Estimated by a model fitted to DFT

Task: estimate the ML-predicted HSE06 result for a pair made of the vanadium interstitial and an Y atom occupying a Hf lattice site in o-hafnium(IV) oxide (Pca2₁, orthorhombic) (remark: shallow levels aren't counted).
Answer: (3−/4−) transition level above the valence band 5.88 eV

Task: estimate the estimated HSE06 result for a Li_i interstitial beside interstitial H in wurtzite GaN (remark: shallow levels aren't counted).
Answer: ε(+2/0) − E_V 2.21 eV

Task: estimate the ML-HSE06 result for Lu on the Ga sublattice as a nearest neighbour of N substituting for O in crystalline InGaZnO4, with Ga and Zn ordered in rows (remark: shallow levels aren't counted).
Answer: +2/0 thermodynamic level (from VBM) 1.1 eV

Q: What does ML-predicted HSE06 give for a nearest-neighbor pair of Pt in place of one Si atom and a F_C substitution in 4H-SiC (remark: shallow levels aren't counted)?
A: The +3/+2 charge-state transition energy above the VBM is 0.08 eV.

Q: What does surrogate HSE06 give for Fe occupying one Ce site next to a single O vacancy in fluorite CeO2 (remark: shallow levels aren't counted)?
A: The location of ε(+3/+2) above the valence band edge is 0.73 eV.

Q: What does ML-HSE06 give for the Sc_Zn-Ni_i pair in wurtzite ZnO (P63mc) (remark: shallow levels aren't counted)?
A: The location of ε(+3/+2) above the valence band edge is 0.34 eV.

Q: What does surrogate HSE06 give for the O interstitial in the first coordination shell of substitutional As on the O site in monoclinic ZrO2 (P21/c) (remark: shallow levels aren't counted)?
A: The thermodynamic charge transition level (-1/-3) from the valence band is 3.33 eV.

Task: estimate the estimated HSE06 result for an O_Si substitution paired with interstitial cobalt in diamond cubic Si (remark: shallow levels aren't counted).
Answer: energy of the +1/0 transition above the valence band top 0.61 eV